# ML estimates for known or invented materials

## monolayer MoSi2N4 on Pt3Sn(111)
ML-r2SCAN+rVV10 results
unrelaxed W_sep: 0.47 J m⁻²

## single-layer h-BN/ZrTe₂ interface
ML-r2SCAN+rVV10 results
unrelaxed W_sep: 0.25 J m⁻²

## single-layer InSe/W(110) interface
ML-r2SCAN+rVV10 results
unrelaxed W_sep: 4.24 J m⁻²

## single-layer phosphorene/HfSiS interface
ML-r2SCAN+rVV10 results
unrelaxed W_sep: 0.31 J m⁻²

## single-layer WSi₂N₄/NbC(100) interface
ML-r2SCAN+rVV10 results
unrelaxed W_sep: 0.43 J m⁻²

## monolayer BiOCl on TiN(100)
ML-r2SCAN+rVV10 results
unrelaxed W_sep: 0.55 J m⁻²

## monolayer ZrSe2 on Hf(0001)
ML-r2SCAN+rVV10 results
unrelaxed W_sep: 2.40 J m⁻²

## single-layer Bi₂Te₃/Cd(0001) interface
ML-r2SCAN+rVV10 results
unrelaxed W_sep: 0.47 J m⁻²

## single-layer SnSe₂/TiS₂ interface
ML-r2SCAN+rVV10 results
unrelaxed W_sep: 0.24 J m⁻²

## monolayer ZrS2 on Mo(110)
ML-r2SCAN+rVV10 results
unrelaxed W_sep: 2.50 J m⁻²

## single-layer antimonene/Ru(112̄0) interface
ML-r2SCAN+rVV10 results
unrelaxed W_sep: 4.67 J m⁻²

## single-layer SnSe₂/TaN(110) interface
ML-r2SCAN+rVV10 results
unrelaxed W_sep: 5.54 J m⁻²

## monolayer MoSi2N4 on V(110)
ML-r2SCAN+rVV10 results
unrelaxed W_sep: 1.10 J m⁻²

## single-layer SnS/Ni(111) interface
ML-r2SCAN+rVV10 results
unrelaxed W_sep: 1.68 J m⁻²

## monolayer Bi2Se3 on TaSe2
ML-r2SCAN+rVV10 results
unrelaxed W_sep: 0.26 J m⁻²

## single-layer TiS₃/TiN(110) interface
ML-r2SCAN+rVV10 results
unrelaxed W_sep: 2.75 J m⁻²

## single-layer PbI₂/NiTe₂ interface
ML-r2SCAN+rVV10 results
unrelaxed W_sep: 0.20 J m⁻²

## single-layer α-In₂Se₃ (octahedral In down)/CoSi₂(111) interface
ML-r2SCAN+rVV10 results
unrelaxed W_sep: 1.21 J m⁻²

## single-layer α-In₂Se₃ (octahedral In down)/Ta₂Se interface
ML-r2SCAN+rVV10 results
unrelaxed W_sep: 0.41 J m⁻²

## monolayer ZrNCl on TiS2
ML-r2SCAN+rVV10 results
unrelaxed W_sep: 0.23 J m⁻²

## monolayer PbI2 on TaN(100)
ML-r2SCAN+rVV10 results
unrelaxed W_sep: 1.66 J m⁻²

## single-layer SnO/graphite interface
ML-r2SCAN+rVV10 results
unrelaxed W_sep: 0.22 J m⁻²

## single-layer WSSe (S side down)/Cu₃Au(111) interface
ML-r2SCAN+rVV10 results
unrelaxed W_sep: 0.72 J m⁻²

## single-layer WS₂/VN(100) interface
ML-r2SCAN+rVV10 results
unrelaxed W_sep: 0.57 J m⁻²